Estimates, from a fitted model

Columns: ML-estimated dielectric constant; ML-estimated highest Raman-active frequency [cm-1]; ML-estimated compression modulus [GPa]
Li0.4NiH0.6O2, 13.9 1350 101
Mg2CuCl2O2, 7.0 678 57
GaAsSO2 (R-3m), 11.9 718 39.6
SrZrSi3O9, 8.0 1091 117
strontium neodymium oxide SrNd2O4 (Pna21), 21.8 566 108
cadmium silicide Cd2Si, 22.8 208 63
potassium thulium oxide KTmO2, 11.9 481 88
lanthanum hafnium tantalum oxide LaHfTaO6, 35.8 836 149
Sc2As3H3O9, 8.1 1778 38.6
AsF3, 8.4 686 9.1
barium calcium iridium oxide BaCa2IrO5 (Immm), 14.8 704 116
ScZrSbO6, 19.3 775 190
CoTeWO6, 14.3 963 71
Y3Te2Na3O12, 12.3 752 114
BaNa7Tl2PO8, 10.8 814 43.6
chromium lead barium oxide CrPb0.2Ba0.8O4, 12.8 952 55
aluminum indium nitride Al0.7In0.3N, 9.9 770 178
niobium titanium aluminum oxide NbTiAlO6, 25.6 897 194
Pb0.77Ge0.23Se (Fm-3m), 228 59.1 50
sodium silver molybdenum oxide Na1.77Ag0.23MoO4, 7.4 925 47.7
iron thulium sulfide FeTm2S4 (Fd-3m), 12.1 356 77
praseodymium gadolinium oxide Pr3Gd5O12 (I212121), 20.2 585 133
bismuth yttrium vanadium oxide Bi0.66Y0.34VO4, 30.0 898 100
lithium manganese fluoride LiMnF3, 8.9 524 74
barium ytterbium oxide BaYb2O4 (Pnma), 20.4 605 117
SiAsPO6, 6.8 1202 41.1
neodymium gadolinium sulfide NdGdS3, 20.6 329 80
Na3Sb4PSe14, 18.0 344 18.8
lutetium magnesium sulfide LuMg2S4, 11.6 390 64
barium niobium indium sulfide Ba2NbInS6, 28.2 419 57
strontium manganese tantalum oxide Sr3MnTa2O9, 31.2 839 148
sodium tantalum niobium oxide NaTa0.9Nb0.1O3, 126 925 158